Within ML-r²SCAN+rVV10, tetragonal CaO2(001) on a hexagonal Mg(0001) substrate (remark: this method failed a lab check) is found to have an interfacial work of separation of 6.18 J m⁻².